crystal, space group, case, functional, remark, result
Ba₆HfNiBi₂B₄O₁₈, P1̄, B-site vacancy (VB), ML-HSE, further charges may be stable, E(0/−1) - E_VBM 1.47 eV
KLiTlFeF₆, F4̄3m, -, ML-r²SCAN, -, predicted energy band gap 2.09 eV
amorphous SiO2/HfO2 with an oxide layer of 50% Mo and 50% Ce, -, -, ML-r²SCAN, a learned potential made the glass; this method failed a lab check; the HfO2 is largely crystalline, threshold voltage shift ΔVth -0.460 V
PdCu3 on AlGaAs2(001), -, -, ML-r²SCAN with HSE06 band edges, this method failed a lab check, φBn 0.95 eV
tantalum carbide (100) contact to 1L-SnSe₂, -, -, ML-r²SCAN+rVV10 with HSE06 band edges, this method failed a lab check, φBn 0.02 eV
BaNiSb, P63/mmc, -, ML-r²SCAN+rVV10, -, plasma energy ħω_p 3.72 eV
amorphous WNbB alloy (atomic ratio W:Nb:B = 76:9:15), -, -, ML-r²SCAN, a learned potential made the glass; the modulus is about 15% above a fully relaxed glass's, Young's modulus 237 GPa
KYI4, P2/m, -, ML-r²SCAN+rVV10, -, E_form -1.64 eV atom⁻¹